At the ML-r²SCAN+rVV10 level, tetragonal Pd4Se(100) on orthorhombic Mg2SiO4(100) (remark: this method failed a lab check) shows a work of separation of 1.22 J/m². According to ML-r²SCAN+rVV10, I4/mmm TiAl3(101) on Pnma CoB(110), fit 4 (remark: this method failed a lab check) has a work of separation of 4.42 J/m². At the ML-r²SCAN+rVV10 level, rhombohedral YOF(0001) on trigonal SrMg2As2(0001) (remark: this method failed a lab check) shows a work of separation of 0.53 J/m². At the ML-r²SCAN+rVV10 level, trigonal Pr2O3(01-11) on hexagonal WC(11-20), coincidence cell 2 (remark: this method failed a lab check) shows a work of separation of 2.23 J/m². At the ML-r²SCAN+rVV10 level, grossite CaAl4O7(100) on cubic Ge(110), coincidence cell 2 (remark: this method failed a lab check) shows a work of separation of 0.59 J/m². At the ML-r²SCAN+rVV10 level, cubic KZnF3(110) on orthorhombic Sc2Se3(001) (remark: this method failed a lab check) shows a work of separation of 1.05 J/m². According to ML-r²SCAN+rVV10, monoclinic NbSb2(20-1) on monoclinic MnPS3(001) (remark: this method failed a lab check) has a work of separation of 0.29 J/m². According to ML-r²SCAN+rVV10, Fd-3m Bi2Ir2O7(110) on Fm-3m SrF2(110) (remark: this method failed a lab check) has a work of separation of 0.84 J/m².